{"compound": "glassy silicon zirconium boron oxynitride (Zr/(Si+Zr+B) = 0.06, B/(Si+Zr+B) = 0.05, N/(N+O) = 0.63)", "method": "ML-r2SCAN with HSE06's shift", "remark": "a learned potential made the glass; this method failed a lab check", "estimated Tauc-plot optical bandgap [eV]": 3.85}